Machine-learning estimates, not calculations

formula; method; remark; W_sep [J m-2]
In(110) [I4/mmm] deposited on SrF2(110) [Fm-3m]; ML-predicted r2SCAN+rVV10; this method failed a lab check: work of separation; 0.3
NiSi(001) [Pnma] deposited on SrBiO3(010) [P21/c]; ML-predicted r2SCAN+rVV10; this method failed a lab check: work of separation; 3.2
P213 RhSi(111) on Cccm SrGa2Te4(010); ML-predicted r2SCAN+rVV10; this method failed a lab check: work of separation; 1.4
film of Pt3Sn(111) on polar orthorhombic hafnia-structured ZrO2(210); ML-predicted r2SCAN+rVV10; this method failed a lab check: a work of adhesion's change between two substrates; 1.2
film of Pd(001) on Ti2N(101); ML-predicted r2SCAN+rVV10; this method has passed no lab check, and failed one on pairs that react; 4.1
Fm-3m VN(100) on R-3m RbTbSe2(10-11); ML-predicted r2SCAN+rVV10; this method failed a lab check: work of separation; 0.4
BiOF(001) [P4/nmm] deposited on BaSnO3(100) [Pm-3m]; ML-predicted r2SCAN+rVV10; -; 0.7
P-3m1 CaMg2Sb2(10-11) on Pnma PbCl2(100); ML-predicted r2SCAN+rVV10; -; 0.3
CoSn2(110) [I4/mcm] deposited on NbAs2(20-1) [C2/m]; ML-predicted r2SCAN+rVV10; -; 1.6
Pnma SnSe(100) on R-3m Bi2Se3(0001); ML-predicted r2SCAN+rVV10; -; 0.3
Ni(001) on BaWO4(001) (scheelite structure); ML-predicted r2SCAN+rVV10; this method failed a lab check: a work of adhesion's change between two substrates; 1
P4/mmm Ba2Nb5O9(001) on P6/mmm YSi2(11-20); ML-predicted r2SCAN+rVV10; -; 1.2
Cmcm ScGe2(010) on Fd-3m LiGa(111); ML-predicted r2SCAN+rVV10; -; 1.4
TmTl(110) [Pm-3m] deposited on ScNi2(100) [Fd-3m]; ML-predicted r2SCAN+rVV10; -; 2.8
Mo(100) [Im-3m] deposited on Rb2PtS2(001) [Immm]; ML-predicted r2SCAN+rVV10; this method failed a lab check: work of separation; 0.4
Ni2In3(10-10) [P-3m1] deposited on Ga2Te5(121) [I4/m]; ML-predicted r2SCAN+rVV10; this method failed a lab check: work of separation; 1.3